Machine-learning estimates, not calculations

α-GaN, complex of a Sn dopant on a Ga site and the Cu interstitial (Sn_Ga–Cuᵢ) by estimated HSE06 (remark: shallow levels aren't counted) -> (2+/0) CTL above the VBM 2.52 eV
bixbyite In2O3 [Ia-3], C on In's site next to Sc on In's site by ML-predicted HSE06 (remark: shallow levels aren't counted) -> (2+/+) CTL above the VBM 0.59 eV
HfO2 [Pca21], Be on Hf's site next to Ca on Hf's site by ML-HSE06 -> pairing energy for n-type limit, E_F = E_c (positive = bound) -0.31 eV
monoclinic ZrO₂, complex of a Ca dopant on a Zr site and the O self-interstitial (Ca_Zr–Oᵢ) by ML-HSE06 -> pairing energy for (Ca_Zr–Oᵢ)²⁻ formed from Ca_Zr²⁻ + Oᵢ⁰ (positive = bound) 0.5 eV
rutile GeO2 [P42/mnm], Be on Ge's site next to Zr on Ge's site by surrogate HSE06 (remark: shallow levels aren't counted) -> acceptor ionization energy (0/-) 0.93 eV
diamond cubic Si, complex of substitutional Al and substitutional Zn (AlSi–ZnSi) by estimated HSE06 -> pairing energy for (Al_Si–Zn_Si)⁻ formed from Al_Si⁻ + Zn_Si⁰ (positive = bound) 0.89 eV
cubic Sc2O3 [Ia-3], F on O's site next to Ta on Sc's site by surrogate HSE06 -> pairing energy for (F_O–Ta_Sc)²⁻ formed from F_O⁻ + Ta_Sc⁻ (positive = bound) 0.68 eV
cubic SiC [F4̄3m], diffusion of interstitial Sc, 3C, q = +3 by estimated r²SCAN -> migration barrier 2.82 eV
anatase TiO₂, complex of a N dopant on an O site and a Si dopant on a Ti site (NO–SiTi) by estimated HSE06 -> pairing energy for (N_O–Si_Ti)⁻ formed from N_O⁻ + Si_Ti⁰ (positive = bound) 0.11 eV
rhombohedral Al₂O₃ [R3̄c], diffusion of interstitial Sb, corundum, q = +3 by surrogate HSE06 -> migration barrier 3.01 eV
2H-WSe₂, complex of a F dopant on a Se site and the Be interstitial (F_Se–Beᵢ) by ML-HSE06 -> pairing energy for (F_Se–Beᵢ)³⁺ formed from F_Se⁺ + Beᵢ²⁺ (positive = bound) -0.56 eV
wurtzite ZnO [P63mc], Ca on Zn's site next to a vacancy of Zn by ML-estimated HSE06 -> pairing energy for neutral defects (positive = bound) 0.41 eV
rhombohedral LaAlO3 [R-3c], vacancy of Al next to interstitial Be by ML-predicted HSE06 -> pairing energy for (V_Al–Beᵢ)⁻ formed from V_Al³⁻ + Beᵢ²⁺ (positive = bound) 3.04 eV
cubic C [Fd3̄m], complex of the H interstitial and the Mn interstitial (Hᵢ–Mnᵢ) by estimated HSE06 -> pairing energy for (Hᵢ–Mnᵢ)⁰ formed from Hᵢ⁻ + Mnᵢ⁺ (positive = bound) 3.49 eV
orthorhombic Si₂N₂O [Cmc2₁], complex of a Te dopant on a N site and the Si vacancy (TeN–VSi) by estimated HSE06 (remark: shallow levels aren't counted) -> (-/2-) CTL below the CBM 2.4 eV
ZrSiO4 [I41/amd], Hf migration by the interstitial mechanism, zircon-type, charge +4 by ML-predicted HSE06 -> migration barrier 1.13 eV
zinc-blende AlAs [F-43m], C on As's site next to interstitial N by surrogate HSE06 -> pairing energy for (C_As–Nᵢ)⁻ formed from C_As⁻ + Nᵢ⁰ (positive = bound) 0.58 eV
monoclinic ordered Hf₀.₅Zr₀.₅O₂ [Pc], complex of a La dopant on a Hf site and the F interstitial (La_Hf–Fᵢ), ordered alloy structure by ML-HSE06 -> pairing energy for neutral defects (positive = bound) 1.5 eV
beta-Ga2O3 [C2/m], P on O's site next to S on O's site by ML-predicted HSE06 (remark: shallow levels aren't counted) -> (+/-) CTL below the CBM 1.21 eV
tetragonal HfSiO₄ [I4₁/amd], complex of an Al dopant on a Hf site and the O vacancy (AlHf–VO) by ML-HSE06 -> pairing energy for (Al_Hf–V_O)³⁻ formed from Al_Hf⁻ + V_O²⁻ (positive = bound) -0.92 eV
α-quartz SiO₂, complex of a P dopant on a Si site and the K interstitial (P_Si–Kᵢ) by surrogate HSE06 (remark: shallow levels aren't counted) -> (0/2-) CTL below the CBM 0.37 eV
cubic MgO [Fm3̄m], diffusion of interstitial P, rock-salt, q = +5 by estimated r²SCAN -> migration barrier 3.2 eV
2H-MoS₂ [P6₃/mmc], complex of an Al dopant on a Mo site and a Zr dopant on a Mo site (AlMo–ZrMo) by ML-HSE06 (remark: shallow levels aren't counted) -> (-/2-) CTL above the VBM 0.19 eV
cubic Y₂O₃ [Ia3̄], diffusion of interstitial Cl, bixbyite, q = +1 by ML-estimated r²SCAN -> migration barrier 1.62 eV